Surrogate-model predictions

According to ML-HSE06, S on O's site next to interstitial K in Hf0.5Zr0.5O2 in hafnia's polar orthorhombic form, with Hf and Zr in alternate (001) planes (remark: shallow levels aren't counted) has a transition level above valence band (+1/-1) of 5.18 eV.

At the surrogate HSE06 level, a complex of the Si vacancy and interstitial Be in silicon shows a binding energy (positive if they attract) (Fermi level at the valence band's top) of 1.32 eV.

At the surrogate HSE06 level, the nearest-neighbour pair of the Lu-on-Si substitution and substitutional B on the Si site in α-quartz SiO2 (remark: shallow levels aren't counted) shows a transition level above valence band (+1/0) of 0.74 eV.

At the ML-predicted HSE06 level, the B_Sn-Cu_i complex in tetragonal SnO shows a Fermi-level-dependent binding energy at mid-gap of 0.75 eV.

At the surrogate HSE06 level, C at a site normally held by N adjacent to a single Fe atom replacing Al in wurtzite AlN [P63mc] shows a Fermi-level-dependent binding energy at mid-gap of 0.36 eV.

At the estimated HSE06 level, Be on Y's site next to a vacancy of Y in cubic Y2O3 [Ia-3] shows a complex binding energy for total charge -1 of 1.01 eV.

At the surrogate HSE06 level, a W atom occupying a Hf site next to Y replacing a Hf atom in HfO2 [Pca21] (remark: shallow levels aren't counted) shows a transition level above valence band (-1/-2) of 4.97 eV.

At the ML-HSE06 level, substitutional Ga on the Ge site adjacent to the Te-on-Ge substitution in germanium shows a binding energy (positive if they attract) (Ga_Ge(-1) + Te_Ge(+2) → Ga_Ge–Te_Ge(+1)) of 0.83 eV.

At the ML-estimated HSE06 level, Cl on O's site next to S on O's site in rutile SnO2 shows a binding energy (positive if they attract) (between neutral defects) of 0.24 eV.

According to ML-estimated HSE06, the interstitial Hf atom [+4] in Si2N2O [Cmc21] (orthorhombic) has a hopping barrier for long-range diffusion of 1.52 eV.

At the surrogate HSE06 level, the -1 state of the interstitial Au atom in BAs (zinc-blende) shows a long-range migration barrier of 1.27 eV.

At the ML-HSE06 level, the nearest-neighbour pair of the Nb_Zn substitutional defect and one Co atom in an interstitial position in zinc-blende ZnS (remark: shallow levels aren't counted) shows a transition level for +1/0 relative to the VBM of 2.43 eV.

At the ML-estimated HSE06 level, Ge on Si's site next to Sn on Si's site in β-Si3N4 (remark: shallow levels aren't counted) shows a E(0/-2) − E_VBM of 4.2 eV.

At the ML-estimated HSE06 level, a Be interstitial next to an extra, interstitial C atom in zinc-blende SiGe (an ordered alloy) shows a binding energy (positive if they attract) (Be_i(0) + C_i(0) → Be_i–C_i(0)) of 1.83 eV.

According to surrogate HSE06, a nearest-neighbor pair of a Zr atom occupying a Ga site and N on the As site in zinc-blende GaAs has a binding energy of the +1 complex of 0.27 eV.

At the ML-estimated HSE06 level, the Cd_Sc substitutional defect paired with K at a site normally held by Sc at nearest-neighbour distance in bixbyite Sc2O3 (remark: shallow levels aren't counted) shows a ε(+2/+1) − E_V of 0.22 eV.